Estimates from a network trained on simulations for real and hypothetical materials (not first-principles results)

## ruthenium diboride-structured OsB$_{2}$ (110) covered by Pd (111)
ML-r²SCAN+rVV10 results
remark: this method failed a lab check
work of separation: 4.1 J m⁻²

## rock salt-structured VC (001) covered by CuZn (110)
ML-r²SCAN+rVV10 results
remark: this method failed a lab check
work of separation: 2.0 J m⁻²